crystal; symmetry; functional; linear spin-splitting coefficient of the conduction band [eV Å]
BiSbS4; Cmc21; ML-r²SCAN+SOC; 0.4933
HgS2; Pa-3; ML-r²SCAN+SOC; 0.0000
Be8Ge8BiAs3P12; C2; ML-r²SCAN+SOC; 0.1411
C16H8Cl2Cu2F4S2; P-1; ML-r²SCAN+SOC; 0.0000
CsZnScO3; Cmcm; ML-r²SCAN+SOC; 0.0000
C10H10F6N2Zr; Ibam; ML-r²SCAN+SOC; 0.0000
LaAcO2Te; I4mm; ML-r²SCAN+SOC; 0.1588
C8H14AgNO5S; P-1; ML-r²SCAN+SOC; 0.0000
Na2CdTiF8; Cmmm; ML-r²SCAN+SOC; 0.0000
SrCaIn4I16; P21; ML-r²SCAN+SOC; 0.1386
Cs3Sr2CaF9; P-3m1; ML-r²SCAN+SOC; 0.0000
(AsH4)2TiCl6; P-3m1; ML-r²SCAN+SOC; 0.0000